Crystal	Functional	Remark	Result
GaAs/In0.125Al0.875P0.875Sb0.125 heterojunction grown on AlAs0.9375P0.0625(001)	ML-HSE06 + spin-orbit coupling	this method failed a lab check	conduction band discontinuity ΔEc (positive if higher in In0.125Al0.875P0.875Sb0.125) -0.13 eV
In0.1875Al0.125Ga0.6875P/MgS1−xSex (x = 0.5) heterojunction grown on In0.5Al0.5As(001)	ML-HSE06 + spin-orbit coupling	this method failed a lab check	conduction band discontinuity ΔEc (positive if higher in MgS0.5Se0.5) 0.51 eV
In0.875Al0.125As0.1875P0.8125/In0.6875Ga0.3125As0.8125P0.1875 on InP(001)	ML-HSE06 + spin-orbit coupling	this method failed a lab check	conduction band discontinuity ΔEc (positive if higher in In0.6875Ga0.3125As0.8125P0.1875) -0.40 eV
Al0.6875Ga0.3125P/GaAs0.375P0.625 on InAs0.1875P0.8125(001)	ML-HSE06 + spin-orbit coupling	this method failed a lab check	conduction band discontinuity ΔEc (positive if higher in GaAs0.375P0.625) 0.10 eV
GaP/GaAs on GaAs(001)	ML-HSE06 + spin-orbit coupling	this method failed a lab check	conduction band discontinuity ΔEc (positive if higher in GaAs) -0.01 eV
Al0.875Ga0.125As0.0625Sb0.9375/In0.1875Al0.8125As0.125Sb0.875 heterojunction grown on InAs(001)	ML-HSE06 + spin-orbit coupling	this method failed a lab check	conduction band discontinuity ΔEc (positive if higher in In0.1875Al0.8125As0.125Sb0.875) 0.01 eV
In0.4375Al0.3125Ga0.25P/Zn0.5Cd0.5S on In0.25Ga0.75As(110)	ML-HSE06 + spin-orbit coupling	this method failed a lab check	conduction band discontinuity ΔEc (positive if higher in Zn0.5Cd0.5S) -0.54 eV
InxAl1−xP (x = 0.6875)/GaP heterojunction grown on GaP(001)	ML-HSE06 + spin-orbit coupling	this method failed a lab check	conduction band discontinuity ΔEc (positive if higher in GaP) 0.32 eV
InxGa1−xSb (x = 0.125)/InAs0.625P0.1875Sb0.1875 heterojunction grown on GaSb(110)	ML-HSE06 + spin-orbit coupling	this method failed a lab check	conduction band discontinuity ΔEc (positive if higher in InAs0.625P0.1875Sb0.1875) -0.75 eV
Al0.1875Ga0.8125As0.625P0.375/In0.625Al0.375As on ZnTe(001)	ML-HSE06 + spin-orbit coupling	this method failed a lab check	conduction band discontinuity ΔEc (positive if higher in In0.625Al0.375As) -0.07 eV
InxAl1−xAs (x = 0.375)/Al0.375Ga0.625As0.5625Sb0.4375 heterojunction grown on InP(110)	ML-HSE06 + spin-orbit coupling	this method failed a lab check	conduction band discontinuity ΔEc (positive if higher in Al0.375Ga0.625As0.5625Sb0.4375) 0.13 eV
In0.5625Al0.3125Ga0.125As/Hg0.125Mg0.875S0.5625Se0.4375 heterojunction grown on InP(001)	ML-HSE06 + spin-orbit coupling	this method failed a lab check	conduction band discontinuity ΔEc (positive if higher in Hg0.125Mg0.875S0.5625Se0.4375) 0.34 eV